# Estimates from a network trained on simulations for materials that may not exist (not first-principles results)

According to ML-r2SCAN+rVV10 with HSE06 band edges, a Pnma LaGaO3 (100)/F-43m AlAs (110) stack, coincidence cell 2 has a hole barrier from LaGaO3 into AlAs of -3.44 eV. According to ML-DFT (PBEsol), monoclinic Cs2RbGd2NbV2O12 (C2/c) has an estimated band gap E_g of 2.94 eV.